Surrogate-model predictions for real and hypothetical materials (not calculations).

Be2ScCr3Se8 [P21/m]; ML-hybrid DFT (HSE06); high-frequency relative permittivity 8.8
P$_{2}$Se$_{2}$S [C2/m, #12]; ML-r²SCAN and r²SCAN+rVV10; high-frequency relative permittivity 12.6
In$_{4}$Pb$_{3}$O$_{12}$ [P1, #1]; ML-DFT (r2SCAN); high-frequency relative permittivity 5.92
SrHfSiO$_{5}$ [C2/c, #15]; ML-hybrid DFT (HSE06); high-frequency relative permittivity 3.20
CaZnB$_{2}$O$_{5}$ [C2, #5]; ML-r²SCANh; high-frequency relative permittivity 2.87
Mg$_{4}$AsPO [Cmcm, #63]; ML-hybrid DFT (HSE06); high-frequency relative permittivity 7.35
Na$_{4}$MgF$_{6}$ [R$\bar{3}$c, #167]; ML-DFT (r2SCAN); ε$_{elec}$ from r2SCAN 1.87
RbK2GeSe3 [C2/m]; ML-DFT (r2SCAN); ε$_{elec}$ from r2SCAN 4.03
Rb$_{2}$HgSiSe$_{4}$ [I$\bar{4}$2m, #121]; ML-r²SCAN and HSE06; high-frequency relative permittivity 4.87
KCa2ReO6 [P21/m]; ML-DFT (r2SCAN); ε$_{elec}$ from r2SCAN 3.92
Ca$_{2}$TeF$_{2}$ [P$\bar{3}$m1, #164]; ML-hybrid DFT (HSE06); high-frequency relative permittivity 4.01
Ag$_{2}$HfSe$_{3}$ [Cmce, #64]; ML-DFT (r2SCAN); ε$_{elec}$ from r2SCAN 10.0
Ca$_{7}$Ga$_{3}$C$_{3}$N$_{6}$F$_{16}$ [C2/m, #12]; ML-DFT (r2SCAN); high-frequency relative permittivity 2.57
NaNbV3CrO12 [C2/c]; ML-r²SCAN+U and HSE06; high-frequency relative permittivity 4.15
Nb(NH$_{3}$)$_{3}$F$_{5}$ [C2/c, #15]; ML-r²SCAN and r²SCAN+rVV10; high-frequency relative permittivity 2.40
NiTiF$_{6}$ [R$\bar{3}$, #148]; ML-hybrid DFT (HSE06); high-frequency relative permittivity 2.50